Machine-learning estimates, not calculations

We ran estimated HSE06 on an Y_Hf substitution beside sodium at a zirconium site in Hf0.5Zr0.5O2 in hafnia's polar orthorhombic form, with Hf and Zr in alternate (001) planes and found that its binding energy evaluated at the conduction band's bottom is -0.38 eV.